Estimated by a model fitted to DFT

{"formula": "Al(001) on Mo-ended Mo3Si(001) (A15 structure)", "xc": "ML-estimated r²SCAN+rVV10", "remark": "this method has passed no lab check, and failed one on pairs that react", "interfacial cleavage energy [J/m²]": 3.81}
{"formula": "Y3Ge5(010)/ScPd3(100)", "xc": "ML-estimated r²SCAN+rVV10", "work of separation (WoS) [J/m²]": 2.88}
{"formula": "titanium nitride (100)/tantalum digermanide (0001)", "xc": "ML-estimated r²SCAN+rVV10", "work of separation (WoS) [J/m²]": 1.88}
{"formula": "vanadium monoboride (010)/Ba2NF(01-12)", "xc": "ML-estimated r²SCAN+rVV10", "remark": "this method failed a lab check: work of separation", "work of separation (WoS) [J/m²]": 0.55}
{"formula": "P63/mmc NbSe2(0001) on Cmcm Pd3Te2(110)", "xc": "ML-estimated r²SCAN+rVV10", "work of separation (WoS) [J/m²]": 0.69}
{"formula": "silver(111)/Mg4Nb2O9(0001)", "xc": "ML-estimated r²SCAN+rVV10", "remark": "this method failed a lab check: work of separation", "work of separation (WoS) [J/m²]": 0.8}
{"formula": "orthorhombic barium titanate (100)/thallium bromide (110)", "xc": "ML-estimated r²SCAN+rVV10", "work of separation (WoS) [J/m²]": 0.6}
{"formula": "zirconium ditelluride (0001)/Hf2N2S(01-11)", "xc": "ML-estimated r²SCAN+rVV10", "remark": "this method failed a lab check: work of separation", "work of separation (WoS) [J/m²]": 0.31}
{"formula": "niobium diboride (11-20)/iron diselenide (010)", "xc": "ML-estimated r²SCAN+rVV10", "remark": "this method failed a lab check: work of separation", "work of separation (WoS) [J/m²]": 1.23}
{"formula": "aluminum phosphide (100)/zinc diarsenide (100)", "xc": "ML-estimated r²SCAN+rVV10", "work of separation (WoS) [J/m²]": 0.92}
{"formula": "palladium(111) on a C40-type niobium disilicide (11−21) substrate", "xc": "ML-estimated r²SCAN+rVV10", "remark": "this method has passed no lab check, and failed one on pairs that react", "interfacial cleavage energy [J/m²]": 4.55}
{"formula": "sodium(110) on an ilmenite-type magnesium titanate (10−14) substrate", "xc": "ML-estimated r²SCAN+rVV10", "remark": "this method failed a lab check: a work of adhesion's change between two substrates", "interfacial cleavage energy [J/m²]": 0.65}
{"formula": "P-3m1 TiSe2(0001) on P6322 BaAl2O4(10-10)", "xc": "ML-estimated r²SCAN+rVV10", "remark": "this method failed a lab check: work of separation", "work of separation (WoS) [J/m²]": 0.43}
{"formula": "titanium disilicide (001) [Cmcm]/cadmium silicon arsenide (110)", "xc": "ML-estimated r²SCAN+rVV10", "remark": "this method failed a lab check: work of separation", "work of separation (WoS) [J/m²]": 1.31}
{"formula": "vanadium monoboride (010)/ruthenium diarsenide (101)", "xc": "ML-estimated r²SCAN+rVV10", "remark": "this method failed a lab check: work of separation", "work of separation (WoS) [J/m²]": 3.91}
{"formula": "iron carbide (010)/zinc fluoride (100)", "xc": "ML-estimated r²SCAN+rVV10", "remark": "this method failed a lab check: work of separation", "work of separation (WoS) [J/m²]": 1.74}
{"formula": "strontium(001) on an orthorhombic perovskite-type yttrium orthoaluminate (100) substrate", "xc": "ML-estimated r²SCAN+rVV10", "remark": "this method failed a lab check: a work of adhesion's change between two substrates", "interfacial cleavage energy [J/m²]": 0.89}
{"formula": "Al3Sc(111) on a wurtzite-type zinc oxide (11−20) substrate", "xc": "ML-estimated r²SCAN+rVV10", "remark": "this method failed a lab check: a work of adhesion's change between two substrates", "interfacial cleavage energy [J/m²]": 1.97}
{"formula": "ruthenium(0001)/magnesium cyanamide (01-12)", "xc": "ML-estimated r²SCAN+rVV10", "remark": "this method failed a lab check: work of separation", "work of separation (WoS) [J/m²]": 0.89}
{"formula": "Fm-3m VN(100) on Fd-3m Bi2Ru2O7(100)", "xc": "ML-estimated r²SCAN+rVV10", "work of separation (WoS) [J/m²]": 1.44}
{"formula": "Im-3m Cr(100) on F-43m CdTe(111)A", "xc": "ML-estimated r²SCAN+rVV10", "remark": "this method failed a lab check: work of separation", "work of separation (WoS) [J/m²]": 1.41}
{"formula": "HoRh(110)/tantalum nitride (10-10) [P-6m2]", "xc": "ML-estimated r²SCAN+rVV10", "work of separation (WoS) [J/m²]": 2.75}
{"formula": "molybdenum disilicide (001)/copper dialuminide (101)", "xc": "ML-estimated r²SCAN+rVV10", "work of separation (WoS) [J/m²]": 2.46}
{"formula": "cadmium telluride (100)/Ba2PCl(10-14)", "xc": "ML-estimated r²SCAN+rVV10", "work of separation (WoS) [J/m²]": 0.74}